A fitted model's guesses for known or invented materials (not simulated directly)

Q: What does ML-hybrid DFT (HSE06) give for monoclinic BO₆WY [P2₁, no. 4]?
A: The α_e is 11.5 Å³ per formula unit.

Q: What does ML-hybrid DFT (HSE06) give for monoclinic Na₃Se₄ [Pm, no. 6]?
A: The α_e is 27.8 Å³ per formula unit.

Q: What does ML-hybrid DFT (HSE06) give for monoclinic Gd₅La₃Se₁₂ [Pm, no. 6]?
A: The α_e is 79 Å³ per formula unit.

Task: estimate the ML-r²SCAN and r²SCAN+rVV10 result for monoclinic BaLi₉Mn₃O₁₈Re₃ [P2/c, no. 13].
Answer: α_e 43.3 Å³ per formula unit

Task: estimate the ML-r²SCAN+U and HSE06 result for rhombohedral As₃FeS₈Zn₂ [R-3m, no. 166].
Answer: α_e 51.8 Å³ per formula unit

Q: What does ML-r²SCAN and r²SCAN+rVV10 give for monoclinic As₂CdH₄O₄ [C2/c, no. 15]?
A: The α_e is 13.7 Å³ per formula unit.

Q: What does ML-hybrid DFT (HSE06) give for LiZnAs [F-43m]?
A: The α_e is 8.7 Å³ per formula unit.

Q: What does ML-DFT (r2SCAN) give for Al2MoO6 [P-31m]?
A: The α_e is 11.7 Å³ per formula unit.

Task: estimate the ML-PBEsol+U result for monoclinic MgO₁₂W₃Y₄ [C2, no. 5].
Answer: α_e 37.3 Å³ per formula unit

Task: estimate the ML-r²SCAN and r²SCAN+rVV10 result for monoclinic F₃H₃O₂Sb₂ [P2₁, no. 4].
Answer: α_e 11.3 Å³ per formula unit

Task: estimate the ML-hybrid DFT (HSE06) result for tetragonal AsFeO₇Sr₃ [I4mm, no. 107].
Answer: α_e 18.5 Å³ per formula unit

Task: estimate the ML-hybrid DFT (HSE06) result for tetragonal As₃Ca₅F [I4/mcm, no. 140].
Answer: α_e 34.6 Å³ per formula unit

Q: What does ML-DFT (r2SCAN) give for orthorhombic Al₂O₄Sn [Ama2, no. 40]?
A: The α_e is 10.5 Å³ per formula unit.

Task: estimate the ML-DFT (r2SCAN) result for orthorhombic Ag₂MgS₂SiTe₂ [Fmm2, no. 42].
Answer: α_e 32.5 Å³ per formula unit

Task: estimate the ML-DFT (r2SCAN) result for tetragonal Br₂LaO₂Y [P4mm, no. 99].
Answer: α_e 15.3 Å³ per formula unit

Q: What does ML-hybrid DFT (HSE06) give for orthorhombic Al₂N₅PZn₂ [Pmmn, no. 59]?
A: The α_e is 13.8 Å³ per formula unit.

Q: What does ML-hybrid DFT (HSE06) give for monoclinic Au₂CdO₁₀PtSm₄ [C2/c, no. 15]?
A: The α_e is 34.2 Å³ per formula unit.

Task: estimate the ML-DFT (r2SCAN) result for orthorhombic MoN₄Sr₃ [Pmn2₁, no. 31].
Answer: α_e 20.6 Å³ per formula unit

Q: What does ML-hybrid DFT (HSE06) give for rhombohedral F₆GaIn₃ [R-3, no. 148]?
A: The α_e is 21.1 Å³ per formula unit.

Task: estimate the ML-DFT (r2SCAN) result for orthorhombic F₁₆Hg₄Mg₃Sr [Cmc2₁, no. 36].
Answer: α_e 25.4 Å³ per formula unit

Q: What does ML-hybrid DFT (HSE06) give for Mn2InCr3O8 [R-3m]?
A: The α_e is 19.7 Å³ per formula unit.

Q: What does ML-hybrid DFT (HSE06) give for Y2OS2 [P4/nmm]?
A: The α_e is 13.6 Å³ per formula unit.

Q: What does ML-r²SCAN and r²SCAN+rVV10 give for monoclinic K₂S₃Ti [C2/m, no. 12]?
A: The α_e is 20.8 Å³ per formula unit.

Q: What does ML-hybrid DFT (HSE06) give for tetragonal Ba₅La₄O₁₄Te [P4/mnc, no. 128]?
A: The α_e is 46.4 Å³ per formula unit.